Estimated by a model fitted to DFT

Calculations on the hexagonal Hf (101̄0)/orthorhombic LaRh (010) interface with estimated r2SCAN+rVV10 yield a work of separation W_sep of 2.6 J/m².
Calculations on F-43m AlSb(111)B on P63mc CdS(0001)A with estimated r2SCAN+rVV10 yield a work of separation W_sep of 1.57 J/m².
Calculations on the orthorhombic ScGe (001)/cubic MgAu (110) interface with estimated r2SCAN+rVV10 yield a work of separation W_sep of 1.63 J/m².
Calculations on the fcc Al (100)/monoclinic NdS₂ (100) interface with estimated r2SCAN+rVV10 (remark: this method failed a lab check: work of separation) yield a work of separation W_sep of 1.04 J/m².
With estimated r2SCAN+rVV10, we obtain for the β-Mo₂N (001)/orthorhombic InS (100) interface (remark: this method failed a lab check: work of separation) a work of separation W_sep of 1.43 J/m².
With estimated r2SCAN+rVV10, we obtain for Pm-3m Ba3SnO(110) on R-3m Cs2O(10-14) (remark: this method failed a lab check: work of separation) a work of separation W_sep of 0.64 J/m².
With estimated r2SCAN+rVV10, we obtain for Fm-3m MgO(100) on I-42d CdSiAs2(101) a work of separation W_sep of 0.26 J/m².
Calculations on the hexagonal Zr₅Al₃C (0001)/hexagonal Mg (0001) interface with estimated r2SCAN+rVV10 yield a work of separation W_sep of 2.21 J/m².
With estimated r2SCAN+rVV10, we obtain for P63/mmc Mg(0001) on I4/mcm CuAl2(110) a work of separation W_sep of 1.68 J/m².
Calculations on the fcc Co (111)/bcc Na (100) interface with estimated r2SCAN+rVV10 yield a work of separation W_sep of 1.35 J/m².
Calculations on Fd-3m YIr2(110) on Pnma Na2S5(011) with estimated r2SCAN+rVV10 (remark: this method failed a lab check: work of separation) yield a work of separation W_sep of 2.99 J/m².
Calculations on P63/mmc Zr(10-11) on Pnma ThSe2(101) with estimated r2SCAN+rVV10 (remark: this method failed a lab check: work of separation) yield a work of separation W_sep of 1.88 J/m².
With estimated r2SCAN+rVV10, we obtain for the tetragonal Ti₂N (111)/cubic SiC₂N₄ (110) interface (remark: this method failed a lab check: work of separation) a work of separation W_sep of 1.19 J/m².
Calculations on the orthorhombic Bi₂TeO₆ (110)/trigonal SrGeTeO₆ (112̄0) interface with estimated r2SCAN+rVV10 yield a work of separation W_sep of 1.62 J/m².
With estimated r2SCAN+rVV10, we obtain for the tetragonal FeF₂ (001)/cubic BP (100) interface a work of separation W_sep of 2.76 J/m².
Calculations on the fcc Rh (111)/tetragonal LaOBr (001) interface with estimated r2SCAN+rVV10 (remark: this method failed a lab check: work of separation) yield a work of separation W_sep of 0.52 J/m².